Task: estimate the ML-r2SCAN result for Li2AgIn [F-43m, #216].
Answer: imaginary dielectric function ε2 (interband only) at 0.75 eV 20.8

Q: What does ML-r2SCAN give for IrBiS [P213] (at 300 K)?
A: The lattice thermal conductivity of a polycrystal with 100 nm grains is 6.8 W/(m·K).